Cu4FePt in #187 by ML-r²SCAN -> phonon-limited resistivity at 300 K 7.0 μΩ cm
NaC4 in #166 by ML-PBEsol + spin-orbit coupling -> phonon-limited resistivity at 300 K 7.2 μΩ cm
Ir3GdSi2 in #191 by ML-GGA-PBEsol -> phonon-limited resistivity at 300 K 19.2 μΩ cm
ordered BaTa1.5Nb2.5Fe10 in #216 by ML-r²SCAN -> phonon-limited resistivity at 300 K 80 μΩ cm